Surrogate-model predictions for materials that may not exist (not first-principles results)

[ML-r²SCAN+rVV10] Fm-3m ScSe(100) on F-43m SiC(110) (remark: this method failed a lab check): work of separation = 2.06 J/m²
[ML-r²SCAN with HSE06 band edges] BaMo4O8(PO4)2 [I-42m], iridium at the molybdenum position (remark: further charges may be stable): E(-/0) - E_VBM = 2.08 eV
[ML-HSE06 + spin-orbit coupling] AlP0.3125As0.6875/Zn0.5625Mg0.4375S0.75Se0.25 heterojunction on a (110) Si0.875Sn0.125 substrate (remark: this method failed a lab check): conduction-band edge of the second layer above that of the first layer = 0.02 eV
[ML-r²SCAN with HSE06 band edges] Sn3SiO5 [C2], aluminum at the tin position, under the most favorable growth conditions for the defect (remark: further charges may be stable): formation energy ΔE_f with the Fermi level at the center of the bandgap = 2.11 eV
[ML-r²SCAN+rVV10] Sr3LiCoSn3 [Cmcm]: ω_p = 1.85 eV
[an ML model of a dielectric-dependent hybrid + spin-orbit coupling] KTaO3/NaSbO3 heterojunction on a (001) SrTiO3 substrate (remark: this method failed a lab check): conduction-band edge of the second layer above that of the first layer = -1.04 eV
[ML-DFT-r2SCAN] KVO3 [C2/c]: r2SCAN electronic dielectric constant = 2.90
[ML-DFT-HSE06] HfMo2O8 [C2/c], niobium at the hafnium position (remark: further charges may be stable): E(0/+) - E_VBM = 3.38 eV
[ML-r²SCAN+rVV10] Fd-3m MgSc2S4(110) on Pcca BiGaO3(001) (remark: this method failed a lab check): work of separation = 1.08 J/m²
[ML-r²SCAN with HSE06 band edges] TiNi3 deposited on SiGe(110) (remark: this method failed a lab check): Schottky barrier to the conduction band = 0.63 eV
[ML-r²SCAN+rVV10] a-Si0.75Ca0.09B0.08Zr0.08O0.311N1.04 (remark: a learned potential made the glass): mass density (ρ) = 3.12 g/cc
[ML-DFT-r2SCAN] MoZr gate on a-HfO2 (remark: a learned potential made the glass): work of separation with slabs frozen at the interface geometry = 3.27 J/m²
[ML-r²SCAN+rVV10] Rb2Ag3BiCl6 [C2/m]: enthalpy of formation = -1.17 eV per atom
[ML-r²SCAN+rVV10] CeOI [P4/nmm]: predicted band gap E_g = 0.63 eV
[an ML model of the study of a defect (r²SCAN, against HSE06's band edges)] CaBeSn2As4 [I-4], iridium at the beryllium position (remark: further charges may be stable): mid-gap defect formation energy in the most favourable chemical-potential limit = 2.14 eV
[ML-r²SCAN+U] Ra6Ti2Mn3NbO18 [C2/m]: bulk elastic modulus = 135 GPa